ML estimates for known or invented materials (not first-principles results):

Within ML-DFT (r2SCAN), (V,Sn)O_x-inserted amorphous SiO₂/HfO₂ (inserted cations: 75% V, 25% Sn) (remark: a learned potential made the glass; this method failed a lab check; the HfO2 is largely crystalline) is found to have a threshold shift of -0.178 V.